Machine-learning estimates, not calculations

With surrogate HSE06, we obtain for the B_Si-Mg_Si complex in 4H-SiC in P63mc a complex binding energy for total charge -1 of 0.49 eV.

Calculations on a F_O substitution paired with substitutional Ta on the Zr sublattice in Hf0.5Zr0.5O2 in hafnia's polar orthorhombic form, with Hf and Zr in alternate (001) planes with ML-predicted HSE06 yield a binding energy for F_O(+1) + Ta_Zr(+1) → F_O–Ta_Zr(+2) of -0.23 eV.

With ML-predicted HSE06, we obtain for B on Al's site next to interstitial O in α-Al2O3 (remark: shallow levels aren't counted) a transition level for 0/-2 relative to the VBM of 4.23 eV.

Calculations on a complex of La in place of one Ga atom and La in place of one Ga atom in wurtzite GaN with ML-predicted HSE06 yield a E_B (neutral) of -0.04 eV.

With ML-HSE06, we obtain for one Cl atom in an interstitial position adjacent to a single Fe interstitial in wurtzite AlN a binding energy (positive if they attract) (Cl_i(+1) + Fe_i(+2) → Cl_i–Fe_i(+3)) of -0.68 eV.

Calculations on a complex of magnesium on the silicon site and interstitial oxygen in α-quartz SiO2 with ML-predicted HSE06 yield a pair binding energy (Mg_Si(+1) + O_i(0) → Mg_Si–O_i(+1)) of 2.7 eV.

With ML-HSE06, we obtain for Hf at a site normally held by Zr in the first coordination shell of In occupying one Zr site in monoclinic ZrO2 (remark: shallow levels aren't counted) a transition level below conduction band (0/-1) of 4.64 eV.